Learned estimates of DFT results for real and hypothetical materials (not first-principles results):

According to ML-r2SCAN, Fr₂PbO₃ in Cmc2₁ has a frequency of the strongest IR mode of 378 cm⁻¹. At the ML-r2SCAN and HSE06 level, CaZnGe2O6 in C2/c shows a frequency of the strongest IR mode of 699 cm⁻¹. According to ML-r2SCAN+U and HSE06, Zr₃O₅F in Pmn2₁ has a frequency of the strongest IR mode of 357 cm⁻¹. According to ML-r2SCAN+rVV10 and r2SCAN, Li₅AgTa₂Te₈ in I4̄m2 has a frequency of the strongest IR mode of 293 cm⁻¹. According to ML-r2SCAN, SrTm₂O₄ in Cmcm has a frequency of the strongest IR mode of 238 cm⁻¹. According to ML-r2SCAN+rVV10 and r2SCAN, NaCaAs in P4/nmm has a frequency of the strongest IR mode of 194 cm⁻¹. At the ML-r2SCAN+U and HSE06 level, Y₃Cu₄Ni₂W₃O₁₈ in P1̄ shows a frequency of the strongest IR mode of 543 cm⁻¹. According to ML-r2SCAN+U and HSE06, NiWO4 in Imma has a frequency of the strongest IR mode of 697 cm⁻¹. At the ML-r2SCAN level, CsGaBP2O8(OH) in P21/c shows a frequency of the strongest IR mode of 1670 cm⁻¹. At the ML-r2SCAN+rVV10 and r2SCAN level, BaCa₂Ag₃Sb₃ in Cmc2₁ shows a frequency of the strongest IR mode of 162 cm⁻¹. According to ML-r2SCAN, KSr₄SbO₇ in P6₃mc has a frequency of the strongest IR mode of 376 cm⁻¹. According to ML-r2SCAN+rVV10 and r2SCAN, SrLa3SbSe4 in Pnma has a frequency of the strongest IR mode of 131 cm⁻¹.